Machine-learning estimates, not calculations

4H-carborundum in #186, Cl_{Si}–P_{Si} complex
functional: ML-estimated HSE
E_bind for Cl_{Si}⁰ + P_{Si}⁺ → (Cl_{Si}-P_{Si})⁺ (> 0 is attractive): 0.48 eV

h-boron nitride, C_{N}–Nb_{B} complex
functional: ML-HSE
E_bind for neutral pair from neutral constituents (> 0 is attractive): 2.4 eV

cubic scandium sesquioxide, Cu_{Sc}–N_{O} complex
functional: ML-predicted HSE
E_bind for Cu_{Sc}⁻ + N_{O}²⁺ → (Cu_{Sc}-N_{O})⁺ (> 0 is attractive): 2.32 eV

baddeleyite-type hafnium(IV) oxide, Cu_{Hf}–Mg_{Hf} complex
functional: ML-HSE
E_bind for neutral pair from neutral constituents (> 0 is attractive): 1.1 eV

monoclinic ZrO2 in P21/c, Sr on Zr's site next to a vacancy of Zr
functional: ML-HSE
E_bind for Sr_{Zr}⁰ + V_{Zr}⁰ → (Sr_{Zr}-V_{Zr})⁰ (> 0 is attractive): 1.67 eV

bixbyite diindium trioxide, Se_{O}–Mnᵢ complex
functional: estimated HSE
E_bind for Se_{O}⁰ + Mnᵢ⁰ → (Se_{O}-Mnᵢ)⁰ (> 0 is attractive): 0.17 eV

α-aluminum(III) oxide in #167, V_{O}–Cuᵢ complex
functional: ML-HSE
E_bind for n-type limit, E_F = E_c (> 0 is attractive): 2.46 eV

rutile germanium(IV) oxide, Y_{Ge}–Naᵢ complex
functional: ML-HSE
E_bind for neutral pair from neutral constituents (> 0 is attractive): 3.69 eV

c-boron monoarsenide, N_{As}–Na_{B} complex
functional: ML-predicted HSE
E_bind for neutral pair from neutral constituents (> 0 is attractive): 1.79 eV

cubic indium monophosphide in #216, Si_{In}–Mnᵢ complex
functional: ML-estimated HSE
E_bind for neutral pair from neutral constituents (> 0 is attractive): 0.15 eV

wurtzite gallium mononitride in #186, C_{N}–Fᵢ complex
functional: ML-predicted HSE
E_bind for C_{N}⁰ + Fᵢ⁰ → (C_{N}-Fᵢ)⁰ (> 0 is attractive): 1.78 eV

CuAu-I ordered InGaAs₂, Li_{In}–Sn_{Ga} complex, an ordered alloy
functional: ML-HSE
E_bind for Li_{In}²⁻ + Sn_{Ga}⁺ → (Li_{In}-Sn_{Ga})⁻ (> 0 is attractive): 0.56 eV

2H-moly disulfide in #194, Ca_{Mo}–Hf_{Mo} complex
functional: ML-estimated HSE
E_bind for E_F = E_v + E_g/2 (> 0 is attractive): -0.02 eV

ceria (ceric oxide) in #225, Ga_{Ce}–V_{O} complex
functional: surrogate HSE
E_bind for Ga_{Ce}⁻ + V_{O}²⁺ → (Ga_{Ce}-V_{O})⁺ (> 0 is attractive): 0.98 eV

diamond cubic elemental silicon in #227, substitutional C next to interstitial vanadium
functional: ML-predicted HSE
E_bind for p-type limit, E_F = E_v (> 0 is attractive): -0.03 eV

sphalerite (zinc monosulfide), As_{S}–V_{Zn} complex
functional: ML-estimated HSE
E_bind for As_{S}⁺ + V_{Zn}⁺ → (As_{S}-V_{Zn})²⁺ (> 0 is attractive): 2.4 eV